Estimates for ideal, clean interfaces

Compound; Method; Remark; Work of separation [J/m²]
ZnCN2(110) covered by Al(110); ML-predicted r2SCAN+rVV10; this method failed a lab check: work of separation; 0.7
R-3m Sb(0001) on Im-3m Mo(110); ML-predicted r2SCAN+rVV10; -; 1.94